Estimated by a model fitted to DFT

1. MgSiAs2(110) (I-42d) covered by YB2(10-10) (P6/mmm): ML-predicted r2SCAN+rVV10 (remark: this method failed a lab check: work of separation) W_sep 2.68 J/m2
2. P63/mmc Ti2AlN(10-10) on P63/mmc Mo2GaC(10-12): ML-predicted r2SCAN+rVV10 W_sep 3.6 J/m2
3. Ta2B(001) (I4/mcm) covered by Ni3S2(01-12) (R32): ML-predicted r2SCAN+rVV10 W_sep 3.95 J/m2
4. KF(100) (Fm-3m) covered by ScPtSb(110) (F-43m): ML-predicted r2SCAN+rVV10 W_sep 0.58 J/m2
5. Fd-3m MgCu2(111) on F-43m InAs(111)A: ML-predicted r2SCAN+rVV10 (remark: this method failed a lab check: work of separation) W_sep 1.74 J/m2
6. P21/m HfTe3(001) on Fm-3m Pt(100): ML-predicted r2SCAN+rVV10 W_sep 1.89 J/m2
7. Bi2Ti4O11(100) (C2/c) covered by CuMnAs(001) (P4/nmm): ML-predicted r2SCAN+rVV10 (remark: this method failed a lab check: work of separation) W_sep 0.82 J/m2
8. LiH(100) (Fm-3m) covered by AlGaN2(010) (Pmc2_1) [wurtzite (10-10)]: ML-predicted r2SCAN+rVV10 W_sep 1.1 J/m2
9. P4/mmm NbRu(101) on Fd-3m Pd13Te3(100): ML-predicted r2SCAN+rVV10 W_sep 3.83 J/m2
10. Na2Se(111) (Fm-3m) covered by Sc3InN(111) (Pm-3m): ML-predicted r2SCAN+rVV10 (remark: this method failed a lab check: work of separation) W_sep 0.86 J/m2
11. LaRu2(111) (Fd-3m) covered by PrHg(110) (Pm-3m): ML-predicted r2SCAN+rVV10 W_sep 2.37 J/m2
12. Ge(111) (Fd-3m) covered by Zn(0001) (P6_3/mmc): ML-predicted r2SCAN+rVV10 (remark: this method failed a lab check: work of separation) W_sep 1.43 J/m2
13. ZnAl2S4(110) (Fd-3m) covered by LiB3O5(100) (Pna2_1): ML-predicted r2SCAN+rVV10 W_sep 1.18 J/m2
14. Im-3m Ta(100) on P63/mmc Cr2AlC(0001): ML-predicted r2SCAN+rVV10 W_sep 4.78 J/m2
15. Ti8C5(0001) (R-3m) covered by Co(0001) (P6_3/mmc): ML-predicted r2SCAN+rVV10 W_sep 4.91 J/m2
16. I4/mmm Pt2Si(112) on P42/mnm TaO2(100): ML-predicted r2SCAN+rVV10 W_sep 1.07 J/m2
17. InN(10-10) (P6_3mc) covered by TaAs(001) (I4_1md): ML-predicted r2SCAN+rVV10 (remark: this method failed a lab check: work of separation) W_sep 2.84 J/m2
18. P-6m2 MoP(10-10) on C2/m Sc2Si2O7(010): ML-predicted r2SCAN+rVV10 (remark: this method failed a lab check: work of separation) W_sep 0.68 J/m2
19. Pnnm FeP2(010) on P3221 SiO2(10-11): ML-predicted r2SCAN+rVV10 W_sep 1.66 J/m2
20. VH2(111) (Fm-3m) covered by Cd(0001) (P6_3/mmc): ML-predicted r2SCAN+rVV10 W_sep 1.34 J/m2
21. OsAl2(110) (I4/mmm) covered by YF3(010) (Pnma): ML-predicted r2SCAN+rVV10 W_sep 0.49 J/m2
22. Al(001)/ZrO2(001) (baddeleyite type): ML-predicted r2SCAN+rVV10 (remark: this method failed a lab check: a work of adhesion's change between two substrates) W_sep 1.31 J/m2
23. NiSi2(111) (Fm-3m) covered by PtSe2(0001) (P-3m1): ML-predicted r2SCAN+rVV10 W_sep 1.04 J/m2
24. ZrO2(111) (Fm-3m) covered by Ti5Si3(0001) (P6_3/mcm): ML-predicted r2SCAN+rVV10 (remark: this method failed a lab check: work of separation) W_sep 1.83 J/m2